Machine-learning estimates, not calculations

Q: What does estimated DFT-HSE06 give for Nb on Hf's site next to Zr on Hf's site in monoclinic HfO2 [P21/c]?
A: The Eb (positive means attraction) for Fermi energy at mid-gap is 0 eV.

Task: estimate the ML-DFT-HSE06 result for a pair made of an O atom occupying a C lattice site and a S atom occupying a C lattice site (O_C–S_C) in zincblende silicon carbide.
Answer: Eb (positive means attraction) for (O_C–S_C)[4+] from O_C[2+] + S_C[2+] -1.75 eV

Task: estimate the ML-DFT-HSE06 result for a pair made of a B atom occupying an Al lattice site and an O vacancy (B_Al–V_O) in theta-aluminum oxide (remark: shallow levels aren't counted).
Answer: acceptor level (0/1-) above Ev 6.5 eV